Surrogate-model predictions

At the ML-estimated HSE06 level, Si on Sn's site next to interstitial C in rutile SnO2 shows a pair binding energy for a Fermi level at the conduction band's bottom of 1.44 eV.